ML estimates (not first-principles results)

melt-quenched amorphous Si–B–P–O (18.7 at.% Si, 11.8 at.% B, 4.2 at.% P and 65.4 at.% O)
functional: ML-r2SCAN+rVV10
remark: a learned potential made the glass
density: 2.14 g/cc

amorphous Sn76Si19In5 oxide
functional: ML-r2SCAN+rVV10
remark: a learned potential made the glass
density: 5.76 g/cc

melt-quenched amorphous Ta–Zr–La–O (16.1 at.% Ta, 9.5 at.% Zr, 6 at.% La and 68.4 at.% O)
functional: ML-r2SCAN+rVV10
remark: a learned potential made the glass
density: 6.99 g/cc

melt-quenched amorphous Hf–Zr–Al–Ti–O (20.8 at.% Hf, 5.8 at.% Zr, 4.8 at.% Al, 2.7 at.% Ti and 65.9 at.% O)
functional: ML-r2SCAN+rVV10
remark: a learned potential made the glass
density: 7.71 g/cc